All results below come from a machine-learned surrogate that estimates what the named method would give; none is a calculation or measurement. Some random noise has been added.

In the case of F occupying one As site paired with C occupying one As site at nearest-neighbour distance in zinc-blende BAs, the neutral-state binding energy from surrogate HSE06 is 2.1 eV.
Surrogate HSE06 full dissociation energy (cost of separating the cluster into a vacancy and individual dopants, all neutral) for a dopant-vacancy complex of composition As2BeV in silicon: 5.0 eV.
According to surrogate r2SCAN, the solute segregation energy (energy with the dopant at its preferred interface site less that with it in the semiconductor) for the Co interstitial at the W/Ge(111) interface (remark: an idealized interface) equals -2.69 eV.
Applied to Pt at an interstitial site at the junction of BaGe and Si(001) (remark: an idealized interface), surrogate r2SCAN gives the dopant segregation energy (best interface site relative to the semiconductor interior, negative if the interface is preferred) as -2.45 eV.
For the nearest-neighbour pair of Re on the Cd sublattice and interstitial C in zinc-blende CdTe, the complex binding energy (sum of the two neutral formation energies minus that of the neutral pair) expected from surrogate HSE06 is 3.7 eV.
Within surrogate HSE06, the neutral-state binding energy for the Zn_i defect adjacent to one Au atom in place of a host Si atom in SiGe, ordered as zinc blende (the real alloy is random) comes to 1.77 eV.
Using surrogate HSE06, we find that the defect binding energy (pair and separate parts all uncharged, positive means bound) for the nearest-neighbour pair of interstitial W and an empty Sb lattice site in GaSb (F-43m) is 2.0 eV.
If surrogate r2SCAN is used for the interface between Os(0001) and W-ended WC(0001) (tungsten carbide structure) containing O at 9.1 atoms per nm² (remark: not checked against measurements), the resulting relaxed adhesion energy (work per area to split the interface, minimized over which surface keeps the impurity) is about 1.2 J/m².
The surrogate r2SCAN result for the minimum segregation energy (interface minus semiconductor interior, at the most favourable site) of substitutional P on the Si site sitting between the Pd (fcc) film and the Si(111) surface (remark: an idealized interface) is about -1.0 eV.
For substitutional H on the Ge site and Y occupying one Ge site on neighbouring sites in SiGe, ordered as zinc blende (the real alloy is random) (remark: all defects neutral), we find the surrogate HSE06 pair binding energy to be 2.41 eV.
If surrogate r2SCAN is used for the IrO2 (rutile type)/Si(001) interface with Te on a host lattice site (remark: an idealized interface), the resulting interfacial segregation energy (energy at the preferred interface site, taking the semiconductor interior as zero) is -2.4 eV.
The segregation energy (best interface site versus semiconductor bulk, negative values favour pile-up) obtained with surrogate r2SCAN for the Zr5Ge3/SiGe(110) interface with the F_i defect (remark: an idealized interface) is -1.06 eV.
Applied to Ni(111) on β-gallia-type Al2O3(100) with 1.0e15 atoms/cm² of Cl between them (remark: this method failed a lab check: a work of adhesion's change between two substrates), surrogate r2SCAN+rVV10 gives the relaxed separation work as 0.6 J/m².
